Estimates for ideal, clean interfaces

{"compound": "Pbcn Mo2C(101) on Pm-3m FeRh(110)", "method": "surrogate r²SCAN+rVV10", "interfacial work of separation [J m⁻²]": 4.01}
{"compound": "hexagonal PdTe (10-11)/tetragonal Rb2HgO2 (001)", "method": "surrogate r²SCAN+rVV10", "remark": "this method failed a lab check: work of separation", "interfacial work of separation [J m⁻²]": 0.3}
{"compound": "orthorhombic HfSi2 (010)/orthorhombic FeB (210)", "method": "surrogate r²SCAN+rVV10", "interfacial work of separation [J m⁻²]": 3.66}
{"compound": "tetragonal Mo3B2 (100)/hexagonal K3Sb (10-10)", "method": "surrogate r²SCAN+rVV10", "remark": "this method failed a lab check: work of separation", "interfacial work of separation [J m⁻²]": 1.14}
{"compound": "tetragonal MnO2 (100)/cubic CaF2 (111)", "method": "surrogate r²SCAN+rVV10", "interfacial work of separation [J m⁻²]": 0.63}
{"compound": "orthorhombic ScSi (010)/orthorhombic ZnCl2 (010)", "method": "surrogate r²SCAN+rVV10", "remark": "this method failed a lab check: work of separation", "interfacial work of separation [J m⁻²]": 1.2}
{"compound": "cubic Nb3Au (100)/orthorhombic TcP3 (100)", "method": "surrogate r²SCAN+rVV10", "remark": "this method failed a lab check: work of separation", "interfacial work of separation [J m⁻²]": 3.65}
{"compound": "cubic ScPd3 (100)/cubic AlP (110)", "method": "surrogate r²SCAN+rVV10", "remark": "this method failed a lab check: work of separation", "interfacial work of separation [J m⁻²]": 2.19}
{"compound": "cubic ScRh3 (100)/hexagonal Ti (0001)", "method": "surrogate r²SCAN+rVV10", "interfacial work of separation [J m⁻²]": 6.26}
{"compound": "I4/mmm TiAl3(101) on R-3c Fe2O3(01-12)", "method": "surrogate r²SCAN+rVV10", "remark": "this method failed a lab check: work of separation", "interfacial work of separation [J m⁻²]": 3.03}
{"compound": "orthorhombic TiB (001)/cubic Co (111)", "method": "surrogate r²SCAN+rVV10", "interfacial work of separation [J m⁻²]": 4.58}
{"compound": "cubic Co2FeSi (110)/orthorhombic NdRhO3 (100)", "method": "surrogate r²SCAN+rVV10", "remark": "this method failed a lab check: work of separation", "interfacial work of separation [J m⁻²]": 2.94}
{"compound": "cubic DyH2 (111)/hexagonal NbAu2 (11-20)", "method": "surrogate r²SCAN+rVV10", "interfacial work of separation [J m⁻²]": 2.59}
{"compound": "trigonal ZrTe2 (0001)/hexagonal Sc5Si3 (0001)", "method": "surrogate r²SCAN+rVV10", "interfacial work of separation [J m⁻²]": 1.63}
{"compound": "Pm-3m RuAl(100) on P-3m1 PtSe2(0001)", "method": "surrogate r²SCAN+rVV10", "interfacial work of separation [J m⁻²]": 2.46}
{"compound": "Pm-3m HfIr3(111) on P4/mmm MnIr(112)", "method": "surrogate r²SCAN+rVV10", "interfacial work of separation [J m⁻²]": 4.57}